Estimates, from a fitted model

# ML-estimated bulk modulus B [GPa]; ML-estimated thermal conductivity [W/(m K)]
CeAu2Al2: 100, 19.1
gold strontium iron oxide Au<sub>2</sub>SrFe<sub>2</sub>O<sub>7</sub>: 130, 3.20
Ba9P3Ge6N11: 64, 2.04
LaSi3: 79, 18.6
Ca3NdMnAlO8: 160, 1.93
Al-Hf compound Al<sub>4</sub>Hf: 100, 24.2
ZnH<sub>12</sub>N<sub>2</sub>O<sub>12</sub>: 19, 1.02
Na(RhP<sub>3</sub>)<sub>4</sub>: 150, 6.7